hexagonal BN(0001)/tetragonal BaZrN₂(001) heterojunction | ML-r2SCAN+rVV10 with HSE06 band edges | valence offset (film less substrate) -3.86 eV
BaO-terminated BaSnO₃(001) (cubic perovskite structure) covered by Na(110) | ML-r2SCAN+rVV10 (remark: this method failed a lab check) | work of separation 0.50 J/m²
Al₀.₆₈Si₀.₂Ta₀.₁₂O₁.₇₂ glass | an ML model of a learned potential | density 3.52 g/cm³
RbNbO₃ (space group R3m) | ML-HSE06 | electronic permittivity 4.35
Cs₃TaO₄(100) (space group Pnma), from the bulk band edges | ML-HSE06 | ionization energy 5.38 eV
Ga₀.₄₆Zr₀.₄₄Mg₀.₁O₁.₆₇ glass | ML-r2SCAN with HSE06's shift (remark: a learned potential made the glass; this method failed a lab check) | predicted Tauc gap 4.97 eV
single-layer PtSe₂/1T-TaSe₂ interface | ML-r2SCAN+rVV10 | unrelaxed work of separation 0.29 J/m²
Ti₆AlSb₂As (space group P3₁21) | ML-PBEsol | energy of formation -0.63 eV/atom
Na₂Fe(SeO₃)₂ (space group R3̄m) | ML-r2SCAN+U | shear modulus 28.3 GPa
Li₆Mo₃As₄P₂O₂₁ (space group Cc) | ML-r2SCAN | mean electron mass 10.5 m_e
AlN(0001̄) with a NiBi₂ overlayer | ML-r2SCAN with HSE06 band edges (remark: this method failed a lab check) | electron barrier 3.41 eV
junction between KₓAg₁₋ₓNbO₃ (x = 0.5) and KTaₓNb₁₋ₓO₃ (x = 0.75), strained to KTa₀.₇₅Nb₀.₂₅O₃ (001) | an ML model of a dielectric-dependent hybrid with spin–orbit coupling (remark: this method failed a lab check) | hole barrier from the first layer into the second 0.41 eV
SrBeI₂Cl₂ (space group Pmmn) | ML-r2SCAN+rVV10 | bulk modulus 20.4 GPa
Ba₂Zn₂B₂Se₃S₃F₂ (space group P1̄) | ML-r2SCAN | shear modulus 17.2 GPa
PrNiGe2 (space group Cmcm) | ML-r2SCAN | energy of formation -0.78 eV/atom
ZrC(001) (rock salt structure) covered by Ni(001) | ML-r2SCAN+rVV10 (remark: this method failed a lab check) | work of separation 3.31 J/m²